Output of a DFT surrogate for known or invented materials (not simulated directly)

With ML-r2SCAN+rVV10, we obtain for the Mo$_{2}$N(001)/TaSi$_{2}$(10-11) interface a contact potential difference Φ(Mo$_{2}$N) − Φ(TaSi$_{2}$) of -0.94 eV.

With ML-r²SCAN, we obtain for Zr$_{2}$PdSn$_{6}$ (Cmmm, no. 65) a CIE L* of 81.3.

Calculations on Cs$_{3}$RbSr$_{2}$In$_{4}$Bi$_{4}$ (Pmmm, no. 47) with ML-r2SCAN+rVV10 yield a cohesive energy of 2.57 eV/atom.

Calculations on Zn3AgSn8Pt4 (P4/mmm) with ML-r²SCAN yield a cohesive energy of 3.71 eV/atom.